| Crystal | Space group | Case | Theory | Remark | Result |
|---|---|---|---|---|---|
| Y6MoCa2 | P-62m | (11-20) surface | ML-DFT-r2SCAN | - | Ead of H using r²SCAN -1.1 eV |
| Ti-terminated Mn5Si3-type Ti5Si3(0001)–W(110) interface | - | - | ML-r2SCAN+rVV10 | this method failed a lab check | W_sep 4.2 J/m2 |
| In2Nb3Zr3Sb | P6_3 | neutral vacant indium site (Va_In), In-rich regime | ML-DFT-PBEsol | - | ΔEf 3.1 eV |
| Co6Zr5Hf | Immm | - | ML-DFT-r2SCAN | - | ωp 4.0 eV |